Rough figures, taken from calculations and perturbed at random

Calculations on In migration by the interstitial mechanism in BN [F-43m] (zinc-blende, charge +1) with approximate HSE06 yield a three-dimensional migration energy of 6.54 eV.